{"formula": "cubic ordered In₀.₁₂₅Al₀.₈₇₅Sb(210) surface", "sg": "#216", "xc": "ML-r²SCAN+rVV10", "surface energy per unit area [J/m²]": 0.89}
{"formula": "orthorhombic bismuth aluminum sulfide (BiAlS₃)", "sg": "#54", "case": "(101) face", "xc": "ML-r²SCAN", "surface energy per unit area [J/m²]": 0.26}